Formula & Method & Remark & Young's modulus [GPa] \\
\hline
amorphous Hf41Fe28Ti19Al12 oxide & ML-r²SCAN+rVV10 & a learned potential made the glass & 130 \\